Surrogate-model predictions

formula, functional, separation work [J/m^2]
Fm-3m Ar(111)/R-3 MgTiO3(0001) interface, ML-r2SCAN+rVV10, 0.1